Formula & Theory & Remark & Young's modulus [GPa] \\
\hline
C82Ti9Si9 glass (2.513 g/cc) & ML-r²SCAN+rVV10 & a learned potential made the glass & 275 \\